According to ML-PBEsol, the (21-30) surface of SrScV2Cr8 [P63mc] has a surface energy per unit area of 2.19 J m-2.
At the ML-r2SCAN+rVV10 level, the (100) surface of Ag₃SiTe₄ [Pm3̄m, no. 221] shows a surface energy per unit area of 0.42 J m-2.
At the ML-r2SCAN level, the (110) surface of Sc2CuGa3 [Pmm2] shows a surface energy per unit area of 1.35 J m-2.
At the ML-r2SCAN+rVV10 level, the (112̄0) surface of AlNb₄Te₈ [R3m, no. 160] shows a surface energy per unit area of 0.79 J m-2.